{"formula": "Si3V2W(PO4)6", "sg": "R3", "xc": "ML-r²SCAN+U", "predicted band gap volume deformation potential [eV]": 0.20}
{"formula": "Cl5F10Ge6Pd3", "sg": "Immm", "xc": "ML-r²SCAN", "predicted band gap volume deformation potential [eV]": 1.02}
{"formula": "O4SiV", "sg": "I-4", "xc": "ML-r²SCAN+U", "predicted band gap volume deformation potential [eV]": -0.55}
{"formula": "AlCrO4F", "sg": "P212121", "xc": "ML-r²SCAN+rVV10", "predicted band gap volume deformation potential [eV]": -0.92}
{"formula": "AlGaHgSe4", "sg": "I-4", "xc": "ML-r²SCAN", "predicted band gap volume deformation potential [eV]": -2.30}
{"formula": "S2Se2SnSr2", "sg": "Cm", "xc": "ML-r²SCAN+rVV10", "predicted band gap volume deformation potential [eV]": 0.05}
{"formula": "Cs2SnTe3", "sg": "Pbca", "xc": "ML-r²SCAN", "predicted band gap volume deformation potential [eV]": 0.52}
{"formula": "BiP3SeS6", "sg": "Cm", "xc": "ML-r²SCAN+rVV10", "predicted band gap volume deformation potential [eV]": 1.18}
{"formula": "BaMn4Te5", "sg": "Immm", "xc": "ML-r²SCAN+rVV10", "predicted band gap volume deformation potential [eV]": 3.20}
{"formula": "As3Se6Y", "sg": "P21/m", "xc": "ML-r²SCAN+rVV10", "predicted band gap volume deformation potential [eV]": -0.64}
{"formula": "CoO8Sr6", "sg": "Fm-3m", "xc": "ML-r²SCAN+U", "predicted band gap volume deformation potential [eV]": 1.06}
{"formula": "MgIn2F8", "sg": "C2/m", "xc": "ML-r²SCAN+U", "predicted band gap volume deformation potential [eV]": -3.76}
{"formula": "B6BeH24Na2Zn", "sg": "Cmcm", "xc": "ML-r²SCAN", "predicted band gap volume deformation potential [eV]": 1.90}
{"formula": "Mg10NbV5O16", "sg": "Cm", "xc": "ML-r²SCAN+U", "predicted band gap volume deformation potential [eV]": -2.78}
{"formula": "P3H6N2F9", "sg": "C2/c", "xc": "ML-r²SCAN+rVV10", "predicted band gap volume deformation potential [eV]": -0.17}
{"formula": "Cd2FH3O3", "sg": "Pnma", "xc": "ML-r²SCAN", "predicted band gap volume deformation potential [eV]": -0.95}
{"formula": "Ge7Se10", "sg": "R32", "xc": "ML-r²SCAN+rVV10", "predicted band gap volume deformation potential [eV]": 2.18}
{"formula": "F5K2Ti", "sg": "Pnma", "xc": "ML-r²SCAN+U", "predicted band gap volume deformation potential [eV]": 0.23}
{"formula": "CH7F5O4Zr", "sg": "Pnma", "xc": "ML-r²SCAN+rVV10", "predicted band gap volume deformation potential [eV]": 0.22}
{"formula": "Li2Ti3Ag4Se3O18", "sg": "P-1", "xc": "ML-r²SCAN", "predicted band gap volume deformation potential [eV]": 2.09}
{"formula": "Al3BiIn2Se9", "sg": "Ama2", "xc": "ML-r²SCAN+rVV10", "predicted band gap volume deformation potential [eV]": 0.52}
{"formula": "Cs2LaNdSe6", "sg": "C2/m", "xc": "ML-r²SCAN+rVV10", "remark": "4f levels left out", "predicted band gap volume deformation potential [eV]": 1.62}
{"formula": "InGa7F12", "sg": "P-1", "xc": "ML-r²SCAN", "predicted band gap volume deformation potential [eV]": 2.66}
{"formula": "GaRbSe3", "sg": "P21/c", "xc": "ML-r²SCAN+rVV10", "predicted band gap volume deformation potential [eV]": 0.22}